Estimated by a model fitted to DFT

When cubic TiN (100) on top of monoclinic Ni₃Sn₄ (100) is calculated with ML-predicted r2SCAN+rVV10, the interfacial work of separation is 2.14 J/m2.
We ran ML-predicted r2SCAN+rVV10 on hexagonal ZrNi₃ (101̄0) on top of cubic ZrRh₃ (110) and found that its interfacial work of separation is 4.34 J/m2.
When Pm-3m ZrIr3(100) on I4/m Zr5Te4(110) is calculated with ML-predicted r2SCAN+rVV10, the interfacial work of separation is 2.72 J/m2.
We ran ML-predicted r2SCAN+rVV10 on tetragonal MoSi₂ (001) on top of hexagonal BaAgSb (101̄2) (remark: this method failed a lab check: work of separation) and found that its interfacial work of separation is 1.5 J/m2.
When Ga (010) bonded to NiGe (111) is calculated with ML-predicted r2SCAN+rVV10 (remark: this method has passed no lab check, and failed one on pairs that react), the interfacial work of separation is 1.91 J/m2.
We ran ML-predicted r2SCAN+rVV10 on hexagonal Ta₂GaC (0001) on top of NaCl-type InTe (110) and found that its interfacial work of separation is 2.62 J/m2.
When monoclinic Pt₅Se₄ (001) on top of cubic BaSnO₃ (110) is calculated with ML-predicted r2SCAN+rVV10 (remark: this method failed a lab check: work of separation), the interfacial work of separation is 0.81 J/m2.
When cubic LaB₆ (111) on top of cubic PbS (100) is calculated with ML-predicted r2SCAN+rVV10 (remark: this method failed a lab check: work of separation), the interfacial work of separation is 0.72 J/m2.